{"formula": "La5O2Zn2", "sg": "Ima2, no. 46", "case": "neutral missing O atom, oxygen chemical potential at its upper limit", "xc": "ML-r²SCAN", "formation energy E_f [eV]": 6.45}
{"formula": "Ga27Sn27Zr26", "sg": "F-43m, no. 216", "case": "neutral missing Sn atom, tin chemical potential at its upper limit", "xc": "ML-r²SCAN", "formation energy E_f [eV]": 1.20}
{"formula": "Bi2Sr9Te6", "sg": "Cmc21, no. 36", "case": "neutral missing Te atom, tellurium chemical potential at its upper limit", "xc": "ML-r2SCAN+rVV10", "formation energy E_f [eV]": 4.47}
{"formula": "N2Nb3", "sg": "P63/mmc, no. 194", "case": "neutral missing N atom, nitrogen chemical potential at its upper limit", "xc": "ML-r²SCAN", "formation energy E_f [eV]": 2.57}
{"formula": "LuSe2", "sg": "C2/m", "case": "neutral Lu vacancy, Lu-rich", "xc": "ML-r2SCAN+rVV10", "formation energy E_f [eV]": 7.88}
{"formula": "MgPTe3", "sg": "P21, no. 4", "case": "neutral missing Te atom, tellurium chemical potential at its upper limit", "xc": "ML-r2SCAN+rVV10", "formation energy E_f [eV]": 0.68}
{"formula": "CCl2NOP", "sg": "P21/c, no. 14", "case": "neutral missing P atom, phosphorus chemical potential at its upper limit", "xc": "ML-r²SCAN", "formation energy E_f [eV]": 5.70}
{"formula": "Li4Sb3NbO12", "sg": "R3", "case": "neutral O vacancy, O-rich", "xc": "ML-r²SCAN", "formation energy E_f [eV]": 3.50}